All results below come from a machine-learned surrogate that estimates what the named method would give; none is a calculation or measurement. Some random noise has been added.

In ML-estimated HSE06, the complex binding energy (neutral defects, energy cost of separating the pair) associated with Co in an interstitial position neighboring a Sn-on-Si substitution (Co_i–Sn_Si) in zincblende SiGe (F-43m, No. 216, ordered arrangement of the alloy atoms) is 0.29 eV.
For the Y–Zr complex (Y$_\text{Si}$–Zr$_\text{i}$) in zinc-blende SiGe (F$\bar{4}$3m, ordered alloy phase), the pairing energy (neutral pair from neutral constituents, isolated defects minus complex) at the ML-estimated HSE06 level of theory is about 2.5 eV.
For interstitial Cu next to interstitial Na in zinc-blende SiGe (F-43m, an ordered alloy), the binding energy (positive if they attract) (between neutral defects) at the ML-estimated HSE06 level of theory is 0.7 eV.
If ML-estimated HSE06 is used for the Br<sub>Ge</sub>–Bi<sub>Ge</sub> center in diamond-cubic germanium, the resulting pairing energy (neutral pair from neutral constituents, positive means attraction) is about 1.33 eV.
The ML-estimated HSE06 prediction for the binding energy Eb for neutral pair from neutral constituents (positive = bound) of a defect pair of Co on the Si site and Ta on the Ge site (Co_{Si}–Ta_{Ge}) in zinc-blende SiGe (ordered alloy phase) is 2.41 eV.
Turning to a substitutional vanadium impurity at the germanium site adjacent to a hydrogen interstitial in zinc-blende Si0.5Ge0.5 (F-43m, #216, ordered alloy), the ML-estimated HSE06 binding energy E_b (isolated defects minus complex) for neutral pair from neutral constituents amounts to 1.6 eV.
Within ML-estimated HSE06, the complex binding energy (neutral defects, positive = bound) for Re on Ge's site next to interstitial N in diamond-cubic Ge (Fd-3m) comes to 2.41 eV.
Within the ML-estimated HSE06 approximation, the interstitial-to-cluster binding energy for an interstitial carbon atom attached to a monovacancy with two Mg substituted in its first shell in germanium (remark: all defects neutral) takes the value 3.66 eV.
For a Sr-on-Si substitution neighboring an Y-on-Ge substitution in zinc-blende SiGe (an ordered alloy), the pair binding energy for neutral defects (positive = bound) expected from ML-estimated HSE06 is about 2.87 eV.
The table lists the ML-estimated HSE06 capture energy (drop in energy on adding one neutral interstitial to the neutral cluster) for the defect in silicon made by adding the niobium interstitial to a single BV defect as 3.8 eV.
Modelling diamond-cubic Ge (Fd-3m) containing an extra silver atom between lattice sites attached to the Se3V complex with ML-estimated HSE06, one finds that the trapping energy (energy released when the neutral cluster binds one more neutral interstitial) is about 2.3 eV.
Estimated binding energy (> 0 is attractive) for neutral pair from neutral constituents for the complex formed by Ca incorporated on the Ge sublattice and Ni incorporated on the Ge sublattice in zinc blende SiGe (ordered alloy phase) (ML-estimated HSE06): 0.9 eV.
If you need the complex binding energy (positive = bound) for neutral defects for a substitutional As dopant neighboring Zr in an interstitial position in α-Ge, ML-estimated HSE06 gives 0.27 eV.
Using ML-estimated HSE06, we find that the capture energy (drop in energy on adding one neutral interstitial to the neutral cluster) for an extra nitrogen atom between lattice sites trapped by a monovacancy with four As substituted in its first shell in diamond-cubic Ge (Fd-3m) is 0.3 eV.
Result for Sb(Si)-Pd(Si) in diamond cubic Si, ML-estimated HSE06 level, pairing energy (positive if bound) for neutral defects: about 1.5 eV.
